# Neural-network predictions

[ML-r2SCAN] CdTe2 (Pa-3), (110) surface, from the bulk band edges: ionization potential (IP) = 4.91 eV